{"formula": "ZrO₂/Sc₃Os interface", "xc": "ML-r2SCAN", "remark": "a learned potential made the glass; this method failed a lab check", "EWF [eV]": 3.58}
{"formula": "ZrO₂/Nb₃La interface, with 7 interfacial O atoms per nm²", "xc": "ML-r2SCAN", "remark": "a learned potential made the glass; this method failed a lab check", "EWF [eV]": 3.56}